hydrogen in copper at 450 K
functional: ML-DFT-r2SCAN
free energy of segregation to grain boundaries: -0.23 eV

Ho<sub>2</sub>Ca(SO<sub>4</sub>)<sub>2</sub>(TeO<sub>3</sub>)<sub>2</sub> [P-1]
functional: ML-DFT-r2SCAN
electronic permittivity: 3.18

Ga<sub>0.75</sub>Al<sub>0.25</sub>N/Ga<sub>0.875</sub>In<sub>0.125</sub>N on a (10−10) AlN substrate
functional: ML-HSE06 with spin–orbit coupling
remark: this method failed a lab check
hole barrier from the first layer into the second: -0.44 eV

NbIr<sub>3</sub>(100) on top of body-centered cubic W(110)
functional: ML-r2SCAN+rVV10
remark: this method failed a lab check
work of separation: 6.37 J/m²

In<sub>0.1875</sub>Al<sub>0.8125</sub>As<sub>0.125</sub>P<sub>0.875</sub>/Al<sub>0.75</sub>Ga<sub>0.25</sub>As<sub>0.75</sub>P<sub>0.25</sub> on a (110) GaAs substrate
functional: ML-HSE06 with spin–orbit coupling
remark: this method failed a lab check
hole barrier from the first layer into the second: -0.30 eV

V<sub>14</sub>Si<sub>9</sub>Ir<sub>8</sub>Pt<sub>3</sub> [Fmmm]
functional: ML-r2SCAN, quasi-harmonic to first order
mean linear thermal expansion at 300 K by r2SCAN: 7.6 10⁻⁶/K

Pm-3m ZrIr3(100) on P63/mmc Re(10-10)
functional: ML-r2SCAN+rVV10
remark: this method failed a lab check
work of separation: 6.17 J/m²

intermetallic Sc<sub>5</sub>Ga<sub>12</sub>Co<sub>2</sub>Pd [P6<sub>3</sub>/m]
functional: ML-DFT-r2SCAN
estimated band gap: 0.00 eV

Pnma BaI2(001) on P-3m1 HfS2(0001)
functional: ML-r2SCAN+rVV10 with HSE06 band edges
valence offset (film less substrate): 1.05 eV

Se [P3121], O on Se's site, in the growth that favours it most
functional: ML-r2SCAN+rVV10 with HSE06 band edges
remark: further charges may be stable
formation energy with Fermi level in mid gap: 1.13 eV

ordered InSb<sub>0.5</sub>P<sub>0.5</sub> [P222], phosphorus antisite on the indium site
functional: ML-DD-RSH-CAM
remark: further charges may be stable
transition level above valence band (+1/0): 0.60 eV

ordered Sr<sub>3</sub>As<sub>0.5</sub>P<sub>1.5</sub> [R3], at 300 K
functional: ML-r2SCAN+rVV10
isotopically pure lattice thermal conductivity: 1.99 W/(m K)

intermetallic Ta<sub>4</sub>Al<sub>3</sub>Co<sub>3</sub>Mo<sub>2</sub> [P4/mmm]
functional: ML-DFT-r2SCAN
estimated band gap: 0.00 eV

In0.875Al0.125As/Hg0.1875Cd0.8125S on AlSb(001)
functional: ML-HSE06 with spin–orbit coupling
remark: this method failed a lab check
hole barrier from the first layer into the second: 0.90 eV

Y<sub>9</sub>Th<sub>3</sub>C<sub>4</sub>N<sub>8</sub> [R32]
functional: ML-r2SCAN, quasi-harmonic to first order
mean linear thermal expansion at 300 K by r2SCAN: 7.7 10⁻⁶/K

film of Cu<sub>3</sub>TaSe<sub>4</sub>(110) on monoclinic HfZrO<sub>4</sub>(102) [ferroelectric hafnia (210)]
functional: ML-r2SCAN+rVV10 with HSE06 band edges
valence offset (film less substrate): 2.57 eV

Mg<sub>0.5</sub>Hg<sub>0.5</sub>Se/In<sub>0.5625</sub>Ga<sub>0.4375</sub>As<sub>0.75</sub>Sb<sub>0.25</sub> on a (001) GaSb substrate
functional: ML-HSE06 with spin–orbit coupling
remark: this method failed a lab check
hole barrier from the first layer into the second: -1.03 eV

MgYHfN<sub>3</sub> (magnesium yttrium hafnium nitride) [C2/m], (10-1) surface plane
functional: ML-DFT-r2SCAN
surface energy: 1.21 J/m2

RaLiFe<sub>2</sub>BiF<sub>12</sub> [C2/c]
functional: ML-DFT-HSE06
estimated band gap: 4.65 eV

fcc platinum, isolated Cu impurity
functional: ML-DFT-r2SCAN
heat of solution from its element: -0.45 eV

amorphous Ti<sub>0.91</sub>Pb<sub>0.09</sub>O<sub>x</sub>
functional: ML-r2SCAN+rVV10
remark: a learned potential made the glass
formation energy: -3.18 eV/atom

AlN(0001)/HfAl<sub>3</sub> interface
functional: ML-DFT-r2SCAN
interface energy: 1.94 J/m²

Cu(111)/TiO<sub>2</sub>(001) (anatase type) interface
functional: ML-r2SCAN+rVV10
remark: this method failed a lab check
work of separation: 1.03 J/m²

amorphous Hf<sub>0.5</sub>H<sub>0.44</sub>N<sub>0.06</sub> (ρ = 1.763 g/cm³)
functional: ML-r2SCAN+rVV10
remark: a learned potential made the glass
formation energy: -0.62 eV/atom

RuAl(110) on top of HfSiO<sub>4</sub>(110)
functional: ML-r2SCAN+rVV10
remark: this method failed a lab check
work of separation: 1.25 J/m²

promethium tribromide [P6<sub>3</sub>/mmc]
functional: ML-r2SCAN+rVV10
remark: without LO-TO splitting
top optical phonon: 175 cm-1

amorphous Te<sub>0.82</sub>Nb<sub>0.18</sub>O<sub>x</sub>
functional: ML-r2SCAN+rVV10
remark: a learned potential made the glass
Young's modulus: 50.8 GPa

V<sub>6</sub>Si<sub>4</sub>Ni<sub>3</sub>Mo<sub>9</sub> [P3m1]
functional: ML-DFT-r2SCAN
plasma frequency: 2.14 eV

SrZnMnSe<sub>3</sub> (strontium zinc manganese selenide) [Cmcm]
functional: ML-DFT-r2SCAN
electronic permittivity by r2SCAN: 6.46

AlInAs<sub>2</sub>(100) [zincblende (110)] contacted by TaRu(101)
functional: ML-r2SCAN+rVV10 with HSE06 band edges
remark: this method failed a lab check
electron barrier: 0.36 eV

c-BN(110)/Pt<sub>2</sub>Si interface
functional: ML-r2SCAN with HSE06 band edges
remark: this method failed a lab check
electron barrier: 2.86 eV

ZnPt<sub>2</sub>Se<sub>3</sub> (zinc platinum selenide) [P-3m1]
functional: ML-DFT-r2SCAN
shear modulus: 32.7 GPa